However they are worded, all statements below give machine-learned estimates of the named method's results, not calculations or measurements. Some random noise has been added.

The ML-estimated r2SCAN relaxed interfacial work of separation for Sn (100) bonded to zircon-type ZrSiO4 (101) with F at a dose of 1.1e15 cm^-2 in between (remark: not checked against measurements) is about 1.9 J m-2.
We report the ML-estimated r2SCAN+rVV10 interfacial work of separation for Au (111) deposited over F at an areal density of 11.6 nm^-2 on scheelite-type BaWO4 (001) (remark: this method failed a lab check: a work of adhesion's change between two substrates) as about 0.7 J m-2.
For Al (111) on antifluorite-type Li2O (111) with B at 1 monolayer coverage where the two meet (remark: this method failed a lab check: a work of adhesion's change between two substrates), ML-estimated r2SCAN+rVV10 gives the separation energy per unit area (after relaxation, impurity kept on the side that minimizes the energy) as about 1.3 J m-2.
In the ML-estimated r2SCAN description of the Sn (100)/MnP-type PtSi (210) interface after the addition of 8.3 atoms of Al per square nanometre (remark: not checked against measurements), the relaxed adhesion energy (work per area to split the interface, minimized over which surface keeps the impurity) is 1.19 J m-2.
ML-estimated r2SCAN puts the interfacial work of separation (both surfaces relaxed, impurity retained by the one that binds it more strongly) for tugarinovite-type WO2 (111) coated with Ag (001), with O at a dose of 1.8e14 cm^-2 at the boundary (remark: not checked against measurements) at about 0.7 J m-2.
For the Au (111)/rutile-type RuO2 (100) interface with 8.2 atoms of Si per square nanometre (remark: this method has passed no lab check, and failed one on pairs that react), ML-estimated r2SCAN+rVV10 gives the work of separation after relaxation as about 1.1 J m-2.
Going by ML-estimated r2SCAN, the work of adhesion (energy per area to part the interface into relaxed surfaces, leaving the impurity where the energy is lower) for Ta (110) on Ti-terminated Mn5Si3-type Ti5Si3 (0001) with 5.6 H atoms per square nanometre trapped beneath the film (remark: not checked against measurements) should be 2.8 J m-2.
As for Hf (0001) bonded to Hf-terminated aluminium diboride-type HfB2 (0001) with 6.7 H atoms per square nanometre in between (remark: this method has passed no lab check, and failed one on pairs that react), the work of adhesion (energy per area to part the interface into relaxed surfaces, leaving the impurity where the energy is lower) with ML-estimated r2SCAN+rVV10 comes out at 3.3 J m-2.
The entry for Os (0001) on anti-CdI2-type Ta2C (01-12) with N at 5.5 atoms per nm² between them (remark: this method has passed no lab check, and failed one on pairs that react) records the ML-estimated r2SCAN+rVV10 relaxed separation work (lower of the values for leaving the impurity on the film or on the substrate) as 2.86 J m-2.
